Estimated by a model fitted to DFT

At the ML-r²SCAN+rVV10 level, a Pb (111)/BAs (111)A junction (remark: this method failed a lab check: work of separation) shows a work of separation of 1.34 J/m^2.
At the ML-r²SCAN+rVV10 level, the Ag (111)/KBr (001) interface (remark: this method failed a lab check: a work of adhesion's change between two substrates) shows a work of separation of 0.38 J/m^2.
According to ML-r²SCAN+rVV10, a NbPd3 (101)/LaSeF (0001) junction (remark: this method failed a lab check: work of separation) has a work of separation of 1.23 J/m^2.
At the ML-r²SCAN+rVV10 level, Fm-3m Au(110) on P63/mmc Ru(10-11) shows a work of separation of 3.25 J/m^2.
According to ML-r²SCAN+rVV10, a LuNbO4 (010)/orthorhombic BiVO4 (010) junction has a work of separation of 1.62 J/m^2.
At the ML-r²SCAN+rVV10 level, the Mo (110)/W5Si3 (101) interface (remark: this method has passed no lab check, and failed one on pairs that react) shows a work of separation of 4.78 J/m^2.
At the ML-r²SCAN+rVV10 level, a Nb3Ge (110)/Mo2N (101) junction shows a work of separation of 5.27 J/m^2.
At the ML-r²SCAN+rVV10 level, P-3m1 Sc2C(0001) on P-6m2 WC(10-10) shows a work of separation of 4.65 J/m^2.
According to ML-r²SCAN+rVV10, a FePt (001)/NbIr3 (111) junction has a work of separation of 4.98 J/m^2.
At the ML-r²SCAN+rVV10 level, a Ta2Se (001)/HfSi (210) junction shows a work of separation of 0.62 J/m^2.
At the ML-r²SCAN+rVV10 level, a Ta (100)/Li2O (111) junction (remark: this method failed a lab check: work of separation) shows a work of separation of 1.05 J/m^2.
According to ML-r²SCAN+rVV10, a Ni (100)/tetragonal BaTiO3 (100) junction (remark: this method failed a lab check: work of separation) has a work of separation of 2.1 J/m^2.
At the ML-r²SCAN+rVV10 level, a Zr2Si (101)/CoSn2 (101) junction shows a work of separation of 3.1 J/m^2.
According to ML-r²SCAN+rVV10, a NiSi2 (111)/Ti (0001) junction has a work of separation of 3.91 J/m^2.
According to ML-r²SCAN+rVV10, a PtP2 (100)/Zr3GeO8 (001) junction has a work of separation of 1.2 J/m^2.
At the ML-r²SCAN+rVV10 level, P-3m1 Li2CeP2(10-11) on Pmn21 AgCu2PS4(010) shows a work of separation of 0.63 J/m^2.
According to ML-r²SCAN+rVV10, Pnma PdSi(101) on P-3m1 CaMg2Bi2(0001) (remark: this method failed a lab check: work of separation) has a work of separation of 1.52 J/m^2.
According to ML-r²SCAN+rVV10, a Zr5Al3C (10-10)/La2Si2O7 (011) junction (remark: this method failed a lab check: work of separation) has a work of separation of 0.98 J/m^2.
According to ML-r²SCAN+rVV10, Fm-3m Xe(110) on Pca21 HfO2(110) has a work of separation of 0.26 J/m^2.
According to ML-r²SCAN+rVV10, P21/c MoO2(010) on I4/mmm Ba2ZnN2(001) (remark: this method failed a lab check: work of separation) has a work of separation of 1.47 J/m^2.
At the ML-r²SCAN+rVV10 level, a ScAl3 (100)/ZnGa2Te4 (100) junction (remark: this method failed a lab check: work of separation) shows a work of separation of 0.97 J/m^2.
At the ML-r²SCAN+rVV10 level, an In2Ge2O7 (010)/BaMg2P2 (0001) junction shows a work of separation of 1.94 J/m^2.
At the ML-r²SCAN+rVV10 level, Tl(0001) on Sn-ended Zr2SnC(0001) (211 MAX structure) (remark: this method has passed no lab check, and failed one on pairs that react) shows a work of separation of 1.37 J/m^2.
At the ML-r²SCAN+rVV10 level, a CaSe (100)/CdTe (100) junction shows a work of separation of 0.38 J/m^2.
According to ML-r²SCAN+rVV10, a ThN (100)/PtS2 (0001) junction (remark: this method failed a lab check: work of separation) has a work of separation of 1.92 J/m^2.
According to ML-r²SCAN+rVV10, I4/mcm V5Si3(100) on P4/mcc TaTe4(100) has a work of separation of 2.7 J/m^2.
At the ML-r²SCAN+rVV10 level, Pnma CuSbS2(001) on R-3m Ge4As2Te7(0001) shows a work of separation of 0.36 J/m^2.
According to ML-r²SCAN+rVV10, a HoMg (100)/Mo (111) junction has a work of separation of 3.49 J/m^2.
According to ML-r²SCAN+rVV10, a Ti3AlC2 (0001)/NaMgF3 (010) junction (remark: this method failed a lab check: work of separation) has a work of separation of 1.11 J/m^2.
According to ML-r²SCAN+rVV10, the Ce (111)/ZnTiO3 (0001) interface (remark: this method failed a lab check: a work of adhesion's change between two substrates) has a work of separation of 2.06 J/m^2.
According to ML-r²SCAN+rVV10, a Mo3Ge (110)/ferroelectric orthorhombic ZrO2 (100) junction (remark: this method failed a lab check: work of separation) has a work of separation of 2.19 J/m^2.
At the ML-r²SCAN+rVV10 level, a CaTi2O4 (001)/V5Si3 (100) junction shows a work of separation of 2.47 J/m^2.